Predictions of a model fitted to DFT for possibly hypothetical materials.

Calculations on ScPS<sub>4</sub> (No. 12) with ML-r²SCAN+rVV10 yield a shear modulus of 13.9 GPa. With ML-r2SCAN, we obtain for the (100) surface of SrGdRh4 (F-43m) a work function of 3.30 eV. Calculations on Sr<sub>2</sub>BaTeO<sub>6</sub> (No. 12) with ML-r²SCAN+U (remark: without LO-TO splitting) yield a top optical phonon of 717 cm-1. With ML-r²SCAN and r²SCAN+rVV10, we obtain for IH<sub>5</sub>B<sub>9</sub>Br<sub>5</sub>Cs (No. 6) a static permittivity of 4.21. With ML-r2SCAN, we obtain for Ti<sub>12</sub>FeNi<sub>3</sub>C<sub>4</sub> (No. 85) an energy of formation of -0.56 eV/atom. Calculations on Se<sub>i</sub> in wurtzite MnSe (at the chemical potential limit most favorable to the defect) with ML-r²SCAN with HSE06 band edges (remark: further charges may be stable) yield a formation energy with Fermi level in mid gap of 1.49 eV. Calculations on TaNi3 on AlAs(001) with ML-r²SCAN with HSE06 band edges (remark: this method failed a lab check) yield an electron barrier of 0.96 eV. Calculations on the monoclinic Pd<sub>7</sub>Se<sub>2</sub> (001)/orthorhombic OsP<sub>2</sub> (101) contact with ML-r²SCAN+rVV10 with HSE06 band edges (remark: this method failed a lab check) yield an electron barrier of 0.77 eV. Calculations on the cubic TbHg (100)/tetragonal AuI (001) contact with ML-r²SCAN+rVV10 with HSE06 band edges (remark: this method failed a lab check; 4f levels left out) yield an electron barrier of 1.52 eV. Calculations on RbAuI6 (P-1) with ML-r²SCAN+rVV10 yield an energy of formation of -0.47 eV/atom. With ML-r²SCAN+rVV10 with HSE06 band edges, we obtain for Fm-3m VH2(111) on Pa-3 SrN2O6(111) (remark: this method failed a lab check) an electron barrier of 0.98 eV. Calculations on N<sub>O</sub> in MgSn(BO<sub>3</sub>)<sub>2</sub> (No. 148) with ML-r²SCAN with HSE06 band edges (remark: further charges may be stable) yield a transition level above valence band (+1/0) of 1.54 eV.